Compound  Symmetry  System  Method  Remark  Result
ScPtGaSi  C2/m  -  ML-r2SCAN meta-GGA  -  ħω_p 3.54 eV
SrZn5  I4/mcm  -  ML-r2SCAN meta-GGA  -  bulk resistivity at room temperature 19.0 uOhm cm
CuPd2O3  P2/m  -  ML-HSE06 hybrid DFT  -  electronic contribution to the dielectric constant 7.68
amorphous Hf64Al22Si14 oxide  -  -  ML-r2SCAN meta-GGA  a learned potential made the glass  ε(0) 14.2
YSc2In3Rh  P4/mmm  -  ML-r2SCAN meta-GGA  -  estimated E_gap 0.00 eV
Ge/GaAs0.25P0.75 on AlAs0.75P0.25(001)  -  -  ML-HSE06 with spin–orbit coupling  this method failed a lab check  VBO (Ge relative to GaAs0.25P0.75) 0.86 eV
Mg2Mn10I3Br21  P-1  (011) surface, from the bulk band edges  ML-r²SCAN+U+rVV10  -  ionization potential (IP) 6.84 eV
a-Si0.7Ge0.3O2 deposited on SiGe  -  -  ML-r²SCAN with hybrid band edges  a learned potential made the glass; this method failed a lab check  CBO (Si0.7Ge0.3O2 relative to SiGe) 2.63 eV
Mg4LaSbO2Se2  R3m  -  ML-r²SCAN+rVV10  -  K0 73 GPa
magnesium(0001) in contact with lithium gallate (010)  -  -  ML-r²SCAN+rVV10 with HSE06 band edges  -  Ec − EF at the interface 0.79 eV
amorphous aluminum silicon tungsten oxide (Al0.78Si0.19W0.03O1.64)  -  -  ML-r²SCAN+rVV10  a learned potential made the glass  E 132 GPa
Ca3LaSb3O12  P2  -  ML-r2SCAN meta-GGA  -  me* 0.49 m0